Estimates for ideal, clean interfaces

With ML-estimated r2SCAN+rVV10, we obtain for a rhombohedral LaAlO₃(10-14)/orthorhombic perovskite NaMgF₃(001) stack an interface separation energy of 2.38 J m⁻².
With ML-estimated r2SCAN+rVV10, we obtain for a cubic Sc₃InN(111)/cubic CoSi(111) stack an interface separation energy of 4.2 J m⁻².
Calculations on the Al(001)/TiSi-terminated Ti₅Si₃(0001) interface with ML-estimated r2SCAN+rVV10 (remark: this method has passed no lab check, and failed one on pairs that react) yield a work of interfacial separation per unit area of 2.42 J m⁻².
With ML-estimated r2SCAN+rVV10, we obtain for a hexagonal close-packed Os(10-10)/tetragonal Cu₂HgSiTe₄(110) stack (remark: this method failed a lab check: work of separation) an interface separation energy of 2.2 J m⁻².
With ML-estimated r2SCAN+rVV10, we obtain for P63/mmc Ru(10-11) on P63/mmc Ta2GaC(0001) an interface separation energy of 6.05 J m⁻².
With ML-estimated r2SCAN+rVV10, we obtain for a cubic V₃Si(111)/trigonal ZrSe₂(0001) stack (remark: this method failed a lab check: work of separation) an interface separation energy of 2.26 J m⁻².
With ML-estimated r2SCAN+rVV10, we obtain for a cubic TiW(110) [bcc (110)]/B35 CoSn(0001) stack an interface separation energy of 5.05 J m⁻².
Calculations on a cubic ZrN(100)/CrB-type NiB(010) stack with ML-estimated r2SCAN+rVV10 yield an interface separation energy of 2.32 J m⁻².
With ML-estimated r2SCAN+rVV10, we obtain for a C49 ZrSi₂(001)/cubic BaSnO₃(100) stack (remark: this method failed a lab check: work of separation) an interface separation energy of 1.89 J m⁻².
With ML-estimated r2SCAN+rVV10, we obtain for a hexagonal Dy(0001)/CsCl-type PrMg(110) stack an interface separation energy of 1.97 J m⁻².
With ML-estimated r2SCAN+rVV10, we obtain for a tetragonal MnAl(001)/zinc-blende BN(110) stack (remark: this method failed a lab check: work of separation) an interface separation energy of 2.19 J m⁻².
With ML-estimated r2SCAN+rVV10, we obtain for a hexagonal HfB₂(0001)/tetragonal TiAl₃(001) stack an interface separation energy of 5.26 J m⁻².
Calculations on the La(001)/B-terminated MoB₂(0001) interface with ML-estimated r2SCAN+rVV10 (remark: this method has passed no lab check, and failed one on pairs that react) yield a work of interfacial separation per unit area of 3.8 J m⁻².
With ML-estimated r2SCAN+rVV10, we obtain for CoAl(110) on Li2SiO3(100) (lithium metasilicate structure) (remark: this method failed a lab check: a work of adhesion's change between two substrates) a work of interfacial separation per unit area of 0.47 J m⁻².
With ML-estimated r2SCAN+rVV10, we obtain for a face-centered cubic Au(111)/chalcopyrite AgInTe₂(110) stack (remark: this method failed a lab check: work of separation) an interface separation energy of 1.01 J m⁻².
With ML-estimated r2SCAN+rVV10, we obtain for a D8m W₅Si₃(110)/monoclinic MgV₂O₆(10-1) stack (remark: this method failed a lab check: work of separation) an interface separation energy of 2.38 J m⁻².